Calculated results with some random noise added

Compound; Space group; Case; Functional; Remark; Result
alpha-Al2O3; R-3c; Hf substituting for Al next to C at a site normally held by Al; approximate HSE06; "C_Al–Hf_Al(-3) has rearranged away from the named sites; the host may rearrange around C_Al–Hf_Al(-3); C_Al–Hf_Al(-4) can rearrange into a lower defect; C_Al–Hf_Al(-4) has rearranged away from the named sites; the host may rearrange around C_Al–Hf_Al(-4); C_Al–Hf_Al(-4) may not be converged"; thermodynamic charge transition level (-3/-4) from the valence band 5.83 eV
wurtzite AlN; -; single C atom replacing N paired with Li occupying one Al site at nearest-neighbour distance; approximate HSE06; C_N–Li_Al can rearrange into a lower defect; -2/-3 level relative to the VBM 3.65 eV
InGaZnO4; P2/m; vacancy of O next to a vacancy of Zn, an ordered alloy; approximate HSE06; -; transition level above valence band (+1/0) 0.21 eV
Hf0.5Zr0.5O2 in hafnia's polar orthorhombic form, with Hf and Zr in alternate (001) planes; -; one Ga atom in place of a host Hf atom with N at a site normally held by O as its nearest neighbour; approximate HSE06; "Ga_Hf–N_O(+6) may not be converged; Ga_Hf–N_O(+4) has rearranged away from the named sites"; +6/+4 thermodynamic level (from VBM) 1 eV
hexagonal La2O3; -; Al_La substitutional defect and Sr occupying one La site side by side; approximate HSE06; -; transition level above valence band (0/-1) 0.72 eV
monoclinic HfO2; -; nearest-neighbor pair of substitutional tungsten on the hafnium sublattice and tin at a hafnium site; approximate HSE06; -; transition level above valence band (+1/0) 3.44 eV
bulk 2H-WSe2; -; tungsten vacancy; approximate HSE06; -; thermodynamic -1/-2 level above the valence band 1.33 eV
bixbyite Y2O3; -; substitutional N on the O sublattice next to a vacancy on the O site; approximate HSE06; -; -1/-2 ionization level above the VBM 5.44 eV
alpha-quartz SiO2; P3221; 1NN complex of the Sn-on-Si substitution with the Na_i defect; approximate HSE06; the host may rearrange around Sn_Si–Na_i(-1); transition level above valence band (0/-1) 4.91 eV
4H-SiC; P63mc; Ga on Si's site next to Mg on Si's site; approximate HSE06; -; ε(-1/-2) referenced to the valence band edge 0.93 eV
m-ZrO2; -; complex of a N_O substitution and substitutional nitrogen on the oxygen sublattice; approximate HSE06; -; +3/+2 ionization level above the VBM 2.07 eV
β-Ga2O3; -; Ca substituting for Ga paired with Hf in place of one Ga atom; approximate HSE06; -; transition level above valence band (+1/0) 0.5 eV
wurtzite GaN; -; vacancy of Ga next to interstitial H; approximate HSE06; -; -1/-2 level, VBM-referenced 1.73 eV
zinc-blende GaAs; -; 1NN complex of Sn at a site normally held by Ga with Ga at a site normally held by As; approximate HSE06; "Ga_As–Sn_Ga(+1) can rearrange into a lower defect; Ga_As–Sn_Ga(0) can rearrange into a lower defect"; position of the +1/0 level above the VBM -0.08 eV